{"formula": "Sr2IrO4", "sg": "P-62m", "xc": "ML-r²SCAN", "hole effective mass mp* [m_e]": 2.44}
{"formula": "SnKSb₂(131) surface", "sg": "C2/m, No. 12", "xc": "ML-RPBE", "OH adsorption energy (RPBE) [eV]": -0.09}